Source of all values: a machine-learned model estimating the named method's output, not calculations or measurements. Some random noise has been added.

The ML-estimated r2SCAN prediction for the segregation energy (negative when the best interface site is more stable than a site inside the semiconductor) of one Ru atom in an interstitial position at the interface that Si(001) forms with NiGe (MnP type) (remark: an idealized interface) is -2.1 eV.
Here the minimum segregation energy (interface minus semiconductor interior, at the most favourable site) for an extra Mn atom between lattice sites at the interface that SiGe(001) forms with W (remark: an idealized interface) is given by ML-estimated r2SCAN as about -2.15 eV.
The ML-estimated r2SCAN data give the segregation energy (negative when the best interface site is more stable than a site inside the semiconductor) for the Mg-on-Si substitution at the plane of contact between Mg and Si(110) (remark: an idealized interface) as about -2.10 eV.
We report the ML-estimated r2SCAN segregation energy per dopant atom for one As atom in place of a host Si atom at the boundary between SiGe(001) and a film of CaGe (remark: an idealized interface) as -0.7 eV.
Going by ML-estimated r2SCAN, the segregation energy (negative when the best interface site is more stable than a site inside the semiconductor) for an interstitial Li atom at the interface of amorphous Dy0.6Hf0.4O1.7 on SiGe3(001) (remark: an idealized interface; a learned potential made the glass) should be -2.63 eV.
Going by ML-estimated r2SCAN, the interfacial segregation energy (energy at the preferred interface site, taking the semiconductor interior as zero) for the Au_i defect placed at the Ir2Si-on-Si(110) interface (remark: an idealized interface) should be about -2.2 eV.
We consider the Cl_i defect at the interface that Si(001) forms with NiGe (MnP type) (remark: an idealized interface), for which the ML-estimated r2SCAN solute segregation energy (energy with the dopant at its preferred interface site less that with it in the semiconductor) is about -1.4 eV.
If ML-estimated r2SCAN is used for the Al/Si(111) heterointerface hosting one F atom in an interstitial position (remark: an idealized interface), the resulting best-site segregation energy is about -1.9 eV.
For the Pt_i defect sitting between the Re film and the SiGe(110) surface (remark: an idealized interface), the solute segregation energy (energy with the dopant at its preferred interface site less that with it in the semiconductor) at the ML-estimated r2SCAN level of theory is about -2.6 eV.
